Surrogate-model predictions

{"formula": "rhombohedral AlLaO3", "case": "migration of the Ta interstitial, doubly positive", "xc": "estimated r²SCAN", "migration barrier [eV]": 1.76}
{"formula": "bixbyite In2O3", "sg": "Ia-3", "case": "O vacancy defect next to Mn at an interstitial site", "xc": "ML-estimated HSE06", "binding energy (positive if they attract) (between neutral defects) [eV]": 0.89}
{"formula": "hexagonal La2O3", "sg": "P-3m1", "case": "S on O's site next to interstitial Ni", "xc": "ML-predicted HSE06", "binding energy (positive if they attract) (S_O(+6) + Ni_i(+2) → S_O–Ni_i(+8)) [eV]": -1.35}
{"formula": "HfO4Zr", "sg": "Pc", "case": "substitutional Sc on the Hf site next to substitutional Si on the Zr site, atomically ordered alloy", "xc": "ML-HSE06", "remark": "shallow levels aren't counted", "transition level above valence band (0/-1) [eV]": 1.14}
{"formula": "garnet Al5O12Y3", "case": "diffusion of the As_O-Vac_O complex, singly negative", "xc": "estimated HSE06", "migration barrier [eV]": 3.52}
{"formula": "zinc-blende AsB", "case": "migration of the Ti interstitial, net charge +4", "xc": "ML-estimated HSE06", "migration barrier [eV]": 2.83}
{"formula": "4H-CSi", "case": "substitutional Be on the C site next to Co at an interstitial site", "xc": "ML-estimated HSE06", "binding energy (positive if they attract) (Be_C(0) + Co_i(+1) → Be_C–Co_i(+1)) [eV]": 2.32}
{"formula": "Si", "case": "Ag on a lattice site next to Ga on a lattice site", "xc": "ML-predicted HSE06", "remark": "shallow levels aren't counted", "transition level below conduction band (0/-1) [eV]": 0.48}
{"formula": "GaSb", "case": "diffusion of the Cu_Ga-Vac_Ga complex, net charge 0", "xc": "surrogate r²SCAN", "migration barrier [eV]": 1.27}
{"formula": "cubic SZn", "case": "substitutional Sn on the Zn site next to substitutional Y on the Zn site", "xc": "surrogate HSE06", "remark": "shallow levels aren't counted", "transition level above valence band (+3/+1) [eV]": 1.47}
{"formula": "β-N4Si3", "case": "substitutional Ca on the Si site next to substitutional Hf on the Si site", "xc": "estimated HSE06", "remark": "shallow levels aren't counted", "transition level above valence band (-1/-2) [eV]": 1.95}
{"formula": "tetragonal O3SrTi", "case": "substitutional Mg on the Ti site next to Mn at an interstitial site", "xc": "ML-predicted HSE06", "binding energy (positive if they attract) (Mg_Ti(-2) + Mn_i(+1) → Mg_Ti–Mn_i(-1)) [eV]": 0.33}